Source of all values: a machine-learned model estimating the named method's output, not calculations or measurements. Some random noise has been added.

For Si on the Ge sublattice adjacent to Y on the Ge sublattice in Ge (Fd-3m), ML-predicted HSE06 gives the neutral-state binding energy as 0.3 eV.
The interstitial trapping energy (energy before capture minus energy after, neutral charge states throughout) obtained with ML-predicted HSE06 for an extra Hf atom between lattice sites held at the Te3V cluster in Si (Fd-3m) is 1.47 eV.
Note on C substituting for Ge as a nearest neighbour of substitutional Fe on the Ge site in Ge (Fd-3m): pairing energy (isolated neutral defects minus neutral pair, positive if bound) with ML-predicted HSE06 is 0.7 eV.
Our ML-predicted HSE06 estimate of the defect-defect binding energy for the first-neighbour pair formed by H occupying one Ge site and an extra Nb atom between lattice sites in SiGe, ordered as zinc blende (the real alloy is random) (remark: all defects neutral) is 2.5 eV.
Question: For a vacancy whose nearest neighbours include three S in silicon with the Li_i defect attached (remark: all defects neutral), what is the binding energy of the added interstitial in ML-predicted HSE06? Answer: 2.07 eV.
When the nearest-neighbour configuration of interstitial C and Li at an interstitial site in SiGe, ordered as zinc blende (the real alloy is random) is treated with ML-predicted HSE06, the pair stabilization energy (energy saved by combining two neutral defects into a neutral complex) is 1.2 eV.
In the case of the 1NN complex of the Ba-on-Si substitution with interstitial Ag in Si (Fd-3m), the binding energy (separated minus paired, all defects neutral) from ML-predicted HSE06 is 2.6 eV.
Question: For interstitial Fe attached to a vacancy decorated with three Bi on adjacent substitutional sites in Ge, what is the trapping energy (energy released when the neutral cluster binds one more neutral interstitial) in ML-predicted HSE06? Answer: 1.2 eV.
Going by ML-predicted HSE06, the defect-pair binding energy for a complex of substitutional Sb on the Ge site and Al on the Si sublattice at nearest-neighbour separation in SiGe, ordered as zinc blende (the real alloy is random) (remark: all defects neutral) should be about 1.54 eV.
When Cu at an interstitial site attached to a vacancy decorated with four P on adjacent substitutional sites in silicon is treated with ML-predicted HSE06, the interstitial binding energy (relative to the existing neutral cluster and a distant neutral interstitial, positive if bound) is about 3.6 eV.
Density functional theory with ML-predicted HSE06 puts the neutral binding energy (referenced to the two isolated neutral defects, positive if pairing is favoured) for SiGe (F-43m) with substitutional Hf on the Si site sitting right next to one Au atom in an interstitial position at 2.3 eV.
We consider the 1NN complex of Pd occupying one Ge site with Re substituting for Ge in Ge (Fd-3m), for which the ML-predicted HSE06 defect binding energy (pair and separate parts all uncharged, positive means bound) is about 0.29 eV.
ML-predicted HSE06 binding energy (separated minus paired, all defects neutral) for the first-neighbour pair formed by Zr at a site normally held by Ge and a single H interstitial in germanium: 1.6 eV.
Turning to silicon containing Cr at an interstitial site attached to a cluster of four Be substituted next to a vacancy (remark: all defects neutral), the ML-predicted HSE06 interstitial trapping energy amounts to 1.9 eV.
Method: ML-predicted HSE06; property: total binding energy (neutral cluster relative to all its separate neutral parts, positive if bound); structure: a vacancy decorated with one Se and one Al on adjacent substitutional sites in Ge (Fd-3m); value: 2.9 eV.
